Predictions of a model fitted to DFT for known or invented materials (not simulated directly)

According to ML-r2SCAN, a neutral N vacancy in Co2N [P42/mnm] (N-rich) has an E_f of 0.4 eV.

According to ML-r2SCAN, a neutral Ag vacancy in Y2Pd3AgAl4 [Imm2] (Ag-rich) has an E_f of 1.2 eV.